ML estimates for materials that may not exist

Calculations on niobium arsenide (001)/indium tantalate (010) with ML-r2SCAN+rVV10 with HSE06 band edges (remark: this method failed a lab check) yield an n-type barrier height of 1.09 eV.

With ML-r2SCAN+rVV10, we obtain for bilayer GeAs2Te6 (remark: this method failed a lab check) a separation work of 0.350 J/m^2.

Calculations on In_{Sn} in RhSnBr5 (space group P21, No. 4) with an ML model of the study of a defect (r2SCAN+rVV10, against HSE06's band edges) (remark: further charges may be stable) yield a formation energy of the defect with the Fermi level at mid-gap, under growth conditions that favour it of 1.24 eV.

Calculations on neutral V_{Be} in K2MgBe2Se4 (space group C2/m, No. 12) (Be-rich regime) with ML-r2SCAN+rVV10 yield a ΔEf of 2.72 eV.

Calculations on a PdCoO2/gallium phosphide (001) Schottky contact with ML-r2SCAN with HSE06 band edges (remark: this method failed a lab check) yield an n-type barrier height of 1.13 eV.

With ML-r2SCAN with HSE06 band edges, we obtain for a Mo3Ge/AlGaN2(000-1) Schottky contact (remark: this method failed a lab check) an n-type barrier height of 1.87 eV.

With ML-DFT-r2SCAN, we obtain for RaCa7Ga4Nb4O24 (11-20) (space group P3m1, No. 156) an E_vac − E_VBM of 6.33 eV.

With ML-evGW0, we obtain for Rb15PaV2Au10O12 (space group R3m, No. 160) an estimated energy gap of 2.33 eV.

With ML-r2SCAN+rVV10, we obtain for BaCaZnSe3 (space group Cmcm, No. 63) an estimated energy gap of 2.27 eV.

Calculations on YScNi2Pt4 (space group R-3m, No. 166) with ML-DFT-r2SCAN yield a heat of formation of -0.80 eV atom⁻¹.

Calculations on Sr2MnAsO6 (space group I4/m, No. 87) with ML-DFT-HSE06 yield an electronic dielectric constant of 4.49.

Calculations on sodium selenide (111)/magnesium silicide (111) with ML-r2SCAN+rVV10 with HSE06 band edges yield a valence-band edge of the film above that of the substrate of -2.45 eV.

With ML-r2SCAN+U, we obtain for a neutral Ti vacancy in BaTi2O4 (space group Cm) (Ti-rich) a ΔEf of 2.14 eV.

With ML-DFT-r2SCAN, we obtain for the Mg3Fe/alumina interface (remark: a learned potential made the glass) an unrelaxed work of separation of 1.51 J/m^2.

Calculations on the Zr3Pt/alumina interface, with 4.5 interfacial O atoms per nm² with ML-DFT-r2SCAN (remark: a learned potential made the glass) yield an unrelaxed work of separation of 3.11 J/m^2.

With ML-DFT-r2SCAN, we obtain for the a-SiO2/a-HfO2 interface with Gd–Nb oxide interlayer (cation ratio 75:25) (remark: a learned potential made the glass; this method failed a lab check; the HfO2 is largely crystalline) a ΔVth of -0.305 V.